Surrogate-model predictions

monoclinic HfO2 (P21/c), Mn on Hf's site next to Nb on Hf's site by ML-predicted HSE (remark: shallow levels aren't counted) -> transition level above valence band (0/-1) 2.51 eV
4H-carborundum, tungsten–phosphorus defect pair (W_Si–P_Si) by ML-estimated HSE (remark: shallow levels aren't counted) -> transition level above valence band (+2/+1) 1.41 eV